Rough figures, taken from calculations and perturbed at random

[approximate HSE06] HfZrO4 in Pc, W on Hf's site next to a vacancy of Zr, an ordered alloy (remark: some electrons of W_Hf–v_Zr(-7) may be the host's own; W_Hf–v_Zr(-7) may not be converged; some electrons of W_Hf–v_Zr(-8) may be the host's own; W_Hf–v_Zr(-8) may not be converged; the host may rearrange around W_Hf–v_Zr(-8); a level of W_Hf–v_Zr may be missing): transition level above valence band (-7/-8) = 5.68 eV
[approximate HSE06] monoclinic HfO₂ in P2₁/c, barium–niobium complex (Ba_Hf–Nb_Hf): transition level above valence band (-2/-3) = 4.6 eV
[approximate HSE06] β-Ga₂O₃ in C2/m, hafnium–magnesium complex (Hf_Ga–Mg_Ga): transition level above valence band (+1/0) = 0.6 eV
[approximate HSE06] α-Al2O3 in R-3c, Ca on Al's site next to interstitial Cu (remark: Ca_Al–Cu_i(+3) may not be converged): transition level above valence band (+3/+2) = -0.1 eV